Estimated by a model fitted to DFT

At the ML-r²SCAN+rVV10 level, barium oxide (100) with a bismuth oxybromide (001) overlayer shows a work per unit area to separate the interface into two free surfaces of 0.35 J/m^2.
According to ML-r²SCAN+rVV10, Ba₅Ta₄O₁₅(0001) with a samarium(0001) overlayer (remark: this method failed a lab check: work of separation) has a work per unit area to separate the interface into two free surfaces of 1.55 J/m^2.
At the ML-r²SCAN+rVV10 level, Ni(001) on Li-ended LiAlO2(101) (γ-LiAlO2 structure) (remark: this method failed a lab check: a work of adhesion's change between two substrates) shows a reversible work per unit area to separate the interface into two free surfaces of 0.96 J/m^2.
According to ML-r²SCAN+rVV10, cubic lanthanum(111) with a tantalum diboride (101̄1) overlayer has a work per unit area to separate the interface into two free surfaces of 2.99 J/m^2.
According to ML-r²SCAN+rVV10, Fm-3m ScSe(100) on Fm-3m MgSe(100) (remark: this method failed a lab check: work of separation) has a work per unit area to separate the interface into two free surfaces of 1.08 J/m^2.
According to ML-r²SCAN+rVV10, I-42d CuInSe2(101) on P63/mmc WSe2(0001) has a work per unit area to separate the interface into two free surfaces of 0.23 J/m^2.
At the ML-r²SCAN+rVV10 level, ScPtSb(110) with a copper gallium sulfide (110) overlayer shows a work per unit area to separate the interface into two free surfaces of 1.27 J/m^2.
At the ML-r²SCAN+rVV10 level, zirconium nitride (100) with a tetragonal yttrium disilicide (103) overlayer shows a work per unit area to separate the interface into two free surfaces of 1.8 J/m^2.